Approximate values from a learned model for materials that may not exist (not calculations).

ML-DFT-HSE06 predicts that BaWS3F2 (space group Pmmn) has an electronic contribution to the dielectric constant of 4.59.

ML-DFT-r2SCAN gives the (110) facet of Ba2SrCo2O6 (space group C2/c) a valence band maximum below the vacuum level of 3.46 eV.

ML-r2SCAN+rVV10 predicts that Tm2Te4O11 (space group C2/c) has a shear modulus μ of 46.6 GPa.

ML-DFT-r2SCAN predicts that the a-SiO2/a-HfO2 heterostructure with a ternary oxide interlayer of 75 cation% Al and 25 cation% Pa (remark: a learned potential made the glass; this method failed a lab check; the HfO2 is largely crystalline) has a threshold-voltage change (ΔVTH) of 0.114 V.

ML-DFT-r2SCAN predicts that non-crystalline Ga18.6Sn17.9O63.6 (remark: a learned potential made the glass) has an ε(0) of 13.3.

ML-r2SCAN+rVV10 gives C32H26Li2O4 (space group P-1) an E_f of -0.17 eV atom⁻¹.

ML-HSE06 + spin-orbit coupling gives the AlSb/In0.1875Al0.8125As0.4375Sb0.5625 heterojunction, coherently strained to (001)-oriented GaSb (remark: this method failed a lab check) a conduction band discontinuity ΔEc (positive if higher in In0.1875Al0.8125As0.4375Sb0.5625) of -0.18 eV.

ML-DFT-HSE06 predicts that Ag8Cd4NiSn3Se12S4 (space group Cm) has a predicted Eg of 0.21 eV.

ML-r2SCAN with HSE06 band edges gives ZrZn on 6H-SiC(0001) (remark: this method failed a lab check) a Schottky barrier to the conduction band of 0.96 eV.

ML-r2SCAN+rVV10 predicts that non-crystalline Zn19.7Sc12.6Si6.3Sn3.4O58 (remark: a learned potential made the glass) has a Young's modulus E of 106 GPa.

ML-DFT-r2SCAN predicts that ordered Sc2Mg0.5Zn0.5Ag (space group R-3m) has a plasma energy ħω_p of 3.63 eV.

ML-DFT-r2SCAN gives AgHf2(PO4)3 (space group R-3c) a compression modulus of 130 GPa.